Surrogate-model predictions

Within ML-estimated HSE06, the nearest-neighbour pair of substitutional La on the Hf site and a single O interstitial in ferroelectric orthorhombic HfO2 (remark: shallow levels aren't counted) is found to have a thermodynamic +1/-1 level above the valence band of 1.2 eV. Within surrogate HSE06, interstitial N beside interstitial Cu in 4H-SiC (remark: shallow levels aren't counted) is found to have a ε(+2/+1) above the valence band maximum of 0.35 eV. Substitutional Cu on the Ga sublattice next to Li in place of one Ga atom in wurtzite GaN (P63mc) was studied in ML-estimated HSE06 (remark: shallow levels aren't counted), where its transition level for -2/-3 relative to the VBM equals 1.8 eV.